Estimates for ideal, clean interfaces

Crystal	Method	Remark	Ideal work of separation (W_sep) [J/m^2]
Mo5Si3(110) (I4/mcm) grown on Ga2AsP(112) (P-4m2) [zincblende (110)]	estimated r2SCAN+rVV10	this method failed a lab check: work of separation	2.3
CaAg(001) (Cmcm) grown on NiS(02-21) (R3m)	estimated r2SCAN+rVV10	-	2.2
YNi2(111) (Fd-3m) grown on NiSi2(111) (Fm-3m)	estimated r2SCAN+rVV10	-	3.8
CaSb2O6(11-20) (P-31m) grown on LuVO4(110) (I4_1/amd)	estimated r2SCAN+rVV10	-	1.7